orthorhombic RhYbGe (Pnma, No. 62) | ML-r2SCAN | r.m.s. Fermi speed: 1.8 ×10⁵ m/s
MnRh2Ir (P4/mmm) | ML-r2SCAN | r.m.s. Fermi speed: 3.7 ×10⁵ m/s
Mn7Co6AgPd14 (P42/mmc) | ML-r2SCAN | r.m.s. Fermi speed: 5.3 ×10⁵ m/s
tetragonal GaRh$_{2}$Nd$_{3}$ (P4/mmm, No. 123) | ML-r2SCAN | r.m.s. Fermi speed: 5.0 ×10⁵ m/s
cubic AgFe$_{2}$V (Fm$\bar{3}$m, No. 225) | ML-r2SCAN | r.m.s. Fermi speed: 4.0 ×10⁵ m/s
Sc3Ta2Nb2Te10 (P21/m) | ML-r2SCAN | r.m.s. Fermi speed: 2.4 ×10⁵ m/s
Y2CoIrGa (Imm2) | ML-r2SCAN | r.m.s. Fermi speed: 3.6 ×10⁵ m/s
intermetallic YMnIn₆ (P4/mmm, No. 123) | ML-r2SCAN | r.m.s. Fermi speed: 7.3 ×10⁵ m/s
tetragonal Al$_{3}$Au$_{4}$MgSr$_{2}$ (P$\bar{4}$m2, No. 115) | ML-r2SCAN | r.m.s. Fermi speed: 6.0 ×10⁵ m/s
tetragonal BiAu$_{2}$Sc$_{2}$ (P4/mbm, No. 127) | ML-r2SCAN+rVV10 | r.m.s. Fermi speed: 6.1 ×10⁵ m/s
hexagonal InTi$_{4}$C$_{3}$ (P6$_{3}$/mmc, No. 194) | ML-r2SCAN | r.m.s. Fermi speed: 4.5 ×10⁵ m/s
tetragonal La$_{4}$VSi$_{6}$Ir$_{6}$Ru$_{3}$ (I4/mmm, No. 139) | ML-r2SCAN | r.m.s. Fermi speed: 3.4 ×10⁵ m/s